Machine-learning estimates, not calculations

{"formula": "MgSiN₂(010)/ZrS₃(001) interface", "xc": "surrogate r2SCAN+rVV10", "work of separation [J/m²]": 0.4}
{"formula": "F-43m TiPtSn(110) on Pbcn Rh2S3(010)", "xc": "surrogate r2SCAN+rVV10", "work of separation [J/m²]": 2.9}
{"formula": "PtGe(001)/ZrGe(110) interface", "xc": "surrogate r2SCAN+rVV10", "work of separation [J/m²]": 2.2}
{"formula": "TlBiS₂(101̄4)/K₂S(110) interface", "xc": "surrogate r2SCAN+rVV10", "work of separation [J/m²]": 0.7}
{"formula": "hexagonal Co(0001)/WSi₂(110) interface", "xc": "surrogate r2SCAN+rVV10", "work of separation [J/m²]": 4.4}
{"formula": "TiGa₃(001)/LaNi₂(100) interface", "xc": "surrogate r2SCAN+rVV10", "work of separation [J/m²]": 3.1}
{"formula": "Ti₂GaC(0001)/MgB₂(101̄0) interface", "xc": "surrogate r2SCAN+rVV10", "work of separation [J/m²]": 5.7}
{"formula": "LiPb(112̄0)/Be(0001) interface", "xc": "surrogate r2SCAN+rVV10", "work of separation [J/m²]": 1.4}
{"formula": "YSi(010)/Bi₂O₂S(011) interface", "xc": "surrogate r2SCAN+rVV10", "remark": "this method failed a lab check: work of separation", "work of separation [J/m²]": 2.1}
{"formula": "Pm-3m BaSnO3(100) on P-3m1 CaMg2N2(0001)", "xc": "surrogate r2SCAN+rVV10", "work of separation [J/m²]": 2.3}
{"formula": "TaAs(001)/BaAg₅(112̄1) interface", "xc": "surrogate r2SCAN+rVV10", "work of separation [J/m²]": 1.9}
{"formula": "Pm-3m HfIr3(111) on P6/mmm TaB2(0001)", "xc": "surrogate r2SCAN+rVV10", "work of separation [J/m²]": 5.8}
{"formula": "B-terminated TiB₂(0001) (aluminium diboride structure) covered by CoAl(110)", "xc": "surrogate r2SCAN+rVV10", "remark": "this method has passed no lab check, and failed one on pairs that react", "work of separation [J/m²]": 4.6}
{"formula": "P6/mmm TaB2(0001) on Pnma IrGe(001)", "xc": "surrogate r2SCAN+rVV10", "work of separation [J/m²]": 4.3}
{"formula": "Pnma IrSi(010) on Immm Rb2PtS2(011)", "xc": "surrogate r2SCAN+rVV10", "remark": "this method failed a lab check: work of separation", "work of separation [J/m²]": 0.6}
{"formula": "Pm-3m NbO(100) on Pnma Ru4Si3(001)", "xc": "surrogate r2SCAN+rVV10", "work of separation [J/m²]": 4}
{"formula": "SrAg₅(0001)/BaAg₂(011) interface", "xc": "surrogate r2SCAN+rVV10", "work of separation [J/m²]": 1.3}
{"formula": "Ni₃S₂(011̄2)/MoO₃(100) interface", "xc": "surrogate r2SCAN+rVV10", "remark": "this method failed a lab check: work of separation", "work of separation [J/m²]": 1.5}
{"formula": "BeO(112̄0) (wurtzite structure) covered by Pb(111)", "xc": "surrogate r2SCAN+rVV10", "remark": "this method failed a lab check: a work of adhesion's change between two substrates", "work of separation [J/m²]": 0.4}
{"formula": "V(110)/MgS(100) interface", "xc": "surrogate r2SCAN+rVV10", "remark": "this method failed a lab check: work of separation", "work of separation [J/m²]": 1.7}
{"formula": "YGe₃(001)/LiBr(110) interface", "xc": "surrogate r2SCAN+rVV10", "remark": "this method failed a lab check: work of separation", "work of separation [J/m²]": 0.5}
{"formula": "I4/mmm Pt2Si(101) on I41/amd YVO4(100)", "xc": "surrogate r2SCAN+rVV10", "remark": "this method failed a lab check: work of separation", "work of separation [J/m²]": 0.7}
{"formula": "Im-3m K(110) on Pnma BaH2(100)", "xc": "surrogate r2SCAN+rVV10", "remark": "this method failed a lab check: work of separation", "work of separation [J/m²]": 0.3}
{"formula": "LaS(100)/InN(101̄0) interface", "xc": "surrogate r2SCAN+rVV10", "remark": "this method failed a lab check: work of separation", "work of separation [J/m²]": 1.7}
{"formula": "Pnma Nb2C(100) on Immm V3B4(001)", "xc": "surrogate r2SCAN+rVV10", "work of separation [J/m²]": 4.8}
{"formula": "LaGa₂(101̄2)/In₄Te₃(010) interface", "xc": "surrogate r2SCAN+rVV10", "remark": "this method failed a lab check: work of separation", "work of separation [J/m²]": 1}
{"formula": "Pm-3n Cr3Si(111) on I4/mmm MoSi2(001)", "xc": "surrogate r2SCAN+rVV10", "work of separation [J/m²]": 4.7}
{"formula": "Ni(111) on TiO2(100) (rutile structure)", "xc": "surrogate r2SCAN+rVV10", "remark": "this method failed a lab check: a work of adhesion's change between two substrates", "work of separation [J/m²]": 1}
{"formula": "LaCd(110)/Ni₃S₂(101̄1) interface", "xc": "surrogate r2SCAN+rVV10", "work of separation [J/m²]": 2.2}
{"formula": "Li₂O(111) (antifluorite structure) covered by Mg(0001)", "xc": "surrogate r2SCAN+rVV10", "remark": "this method failed a lab check: a work of adhesion's change between two substrates", "work of separation [J/m²]": 0.3}
{"formula": "P-3m1 Ag2F(10-10) on P4/mmm MnIr(101)", "xc": "surrogate r2SCAN+rVV10", "work of separation [J/m²]": 2.3}
{"formula": "CoSi₂(110) (fluorite structure) covered by Cu(001)", "xc": "surrogate r2SCAN+rVV10", "remark": "this method has passed no lab check, and failed one on pairs that react", "work of separation [J/m²]": 3.3}